Surrogate-model predictions for known or invented materials.

With ML-HSE06, we obtain for Al on Ca's site in Ca3Ga2As4 (C2/c) (remark: further charges may be stable) a transition level above valence band (0/-1) of 0.87 eV. Calculations on LaMgGaIr₅Rh (No. 71) with ML-r2SCAN yield a shear modulus of 79 GPa. With ML-HSE06, we obtain for SnVAsO6 (P42nm) a predicted band gap of 2.74 eV. Calculations on non-crystalline Bi-O-N (N/(N+O) = 0.09) with ML-r2SCAN+rVV10 (remark: a learned potential made the glass) yield a Young's modulus of 40.0 GPa. Calculations on non-crystalline In–Si–P–Te (40 at.% In, 16 at.% Si, 11 at.% P and 33 at.% Te) with ML-r2SCAN (remark: a learned potential made the glass) yield a static dielectric constant of 24.6. With ML-r2SCAN, we obtain for the (310) surface plane of CaPd₄Si₄ (No. 87) a surface energy of 1.08 J/m². Calculations on KNiInF6 (Imma) with ML-r2SCAN+U yield a hole mass of 3.8 m_e. Calculations on BaPrAlSiH4 (P-1) with ML-r2SCAN (remark: 4f levels left out) yield a predicted band gap of 0.65 eV. Calculations on NiAlSN (No. 123) with ML-HSE06 yield a predicted band gap of 0.12 eV. With ML-r2SCAN+rVV10 on a learned potential's paths, we obtain for Laᵢ diffusion in La₂RhAs₂ (No. 194) (path: the easiest) a migration barrier of 1.24 eV. With ML-r2SCAN+rVV10, we obtain for Cs₃TlAc₂S₆ (No. 12) a hole mass of 2.37 m_e. With ML-r2SCAN+U, we obtain for CaZnCr(CoO₄)₂ (No. 2) a hole mass of 4.4 m_e. Calculations on MgAl₂Se₄ (No. 166) with ML-r2SCAN+rVV10 yield a mean linear thermal expansion at 300 K of 8.8 ppm/K. Calculations on the (10-17) surface of CaCdSe2 (R-3m) with ML-r2SCAN+rVV10 yield an ionization energy of 5.31 eV. With ML-r2SCAN+rVV10, we obtain for a film of L12 ThRh₃(111) on cubic MgAl₂O₄(110), coincidence cell 2 (remark: this method failed a lab check) a work of separation of 1.76 J/m². Calculations on non-crystalline Ge-O-N (N/(N+O) = 0.3) with ML-r2SCAN+rVV10 (remark: a learned potential made the glass) yield a density of 4.27 g/cm³. With ML-r2SCAN, we obtain for V₅GaCu₂ (No. 139) a predicted band gap of 0.00 eV. Calculations on Co incorporated on the In sublattice (Co_In) in InGa₂N₃ (No. 36) with ML-r2SCAN with HSE06 band edges (remark: further charges may be stable) yield a transition level above valence band (0/-1) of 1.74 eV. With ML-r2SCAN+U, we obtain for the (100) surface plane of GaTi₄O₈ (No. 8) a work function of 4.06 eV. Calculations on non-crystalline AlSiHfTiOx (Al:Si:Hf:Ti = 50:27:14:9) with ML-r2SCAN+rVV10 (remark: a learned potential made the glass) yield a density of 3.96 g/cm³. Calculations on the β-Ga₁.₅Al₀.₅O₃/β-Al₁.₂₅In₀.₅Ga₀.₂₅O₃ interface (substrate: β-AlIn₀.₂₅Ga₀.₇₅O₃(001)) with an ML model of a dielectric-dependent hybrid with spin–orbit coupling (remark: this method failed a lab check) yield a hole barrier from the first layer into the second of 0.09 eV. With ML-r2SCAN, we obtain for La₄Si₂Bi₂PbW₄ (No. 160) a shear modulus of 42.8 GPa. With ML-r2SCAN, we obtain for Sr₄GeSiB₄O₁₄ (No. 81) an electronic permittivity by r2SCAN of 3.03. With ML-r2SCAN+rVV10 with HSE06 band edges, we obtain for Nb(110) on BiOCl(001) (matlockite structure) an electron barrier of -0.09 eV.